Estimated by a model fitted to DFT

| formula | space group | system | method | remark | result |
|---|---|---|---|---|---|
| CuAu-I ordered In0.5Ga0.5As | - | Li_Ga-Nb_In pair, atomically ordered alloy | ML-predicted DFT-HSE06 | - | binding energy Eb (Li_Ga′′ + Nb_In^{••} → (Li_Ga–Nb_In)^{×}, positive means attraction) 1.11 eV |
| ZnO | - | Na_Zn-Be_i pair | surrogate DFT-HSE06 | - | binding energy Eb (neutral defects, positive means attraction) 4.11 eV |
| HfZrO4 | Pc | Re on Zr's site next to interstitial Hf, an ordered alloy | surrogate DFT-HSE06 | - | binding energy Eb (Re_Zr^{•} + Hf_i^{••••} → (Re_Zr–Hf_i)^{•••••}, positive means attraction) 0.04 eV |
| 3C-SiC | F-43m, No. 216 | B_C-Be_Si pair | ML-estimated DFT-HSE06 | shallow levels aren't counted | ε(+3/+2) − Ev 0.23 eV |
| monoclinic InGaZnO4 | P2/m, No. 10 | Mg_Ga-O_i pair, atomically ordered alloy | ML-predicted DFT-HSE06 | shallow levels aren't counted | Ec − ε(0/−1) 1.61 eV |
| tetragonal SnO | - | Mo hopping between interstitial positions, neutral charge state | surrogate DFT-r2SCAN | - | migration barrier 0.92 eV |
| cubic diamond (C) | - | complex of a Mg substitutional and a vanadium interstitial defect | surrogate DFT-HSE06 | - | binding energy Eb (Mg_C′′ + vanadium_i^{•} → (Mg_C–vanadium_i)′, positive means attraction) 4.18 eV |
| α-Al2O3 | R-3c, No. 167 | N_O-F_i pair | surrogate DFT-HSE06 | shallow levels aren't counted | ε(−1/−2) − Ev 3.66 eV |
| GaN | - | Ca_Ga-Ge_Ga pair | ML-predicted DFT-HSE06 | - | binding energy Eb (Fermi level in the middle of the gap, positive means attraction) 0.56 eV |
| m-HfO2 | - | In_Hf-Se_O pair | ML-DFT-HSE06 | shallow levels aren't counted | ε(+1/−1) − Ev 2.07 eV |
| Si | - | V_Si-Cu_i pair | surrogate DFT-HSE06 | shallow levels aren't counted | ε(0/−1) − Ev 0.66 eV |
| zinc-blende BAs | - | vacancy-mediated Ag diffusion on the B sublattice, 1- charge state | ML-estimated DFT-HSE06 | - | migration barrier 3.75 eV |
| fluorite CaF2 | - | Hf_Ca-Y_Ca pair | surrogate DFT-HSE06 | - | binding energy Eb (Hf_Ca^{×} + Y_Ca^{×} → (Hf_Ca–Y_Ca)^{×}, positive means attraction) 0.69 eV |
| rhombohedral LaAlO3 | R-3c, No. 167 | Be_Al-W_Al pair | ML-estimated DFT-HSE06 | shallow levels aren't counted | ε(+4/+3) − Ev 0.12 eV |
| AlN | - | Fe_i-Na_i pair | surrogate DFT-HSE06 | - | binding energy Eb (neutral defects, positive means attraction) 0.59 eV |
| β-Ga2O3 | - | P_Ga-Si_Ga pair | ML-estimated DFT-HSE06 | - | binding energy Eb (P_Ga^{×} + Si_Ga^{•} → (P_Ga–Si_Ga)^{•}, positive means attraction) 0.21 eV |